Approximate values from a learned model for possibly hypothetical materials (not simulated directly)

At the ML model of a dielectric-dependent hybrid+SOC level, a LaGaxY1−xO3 (x = 0.5)/strontium hafnate heterostructure on KNbO3(001) (remark: this method failed a lab check) shows a hole barrier from the first layer into the second of 0.44 eV.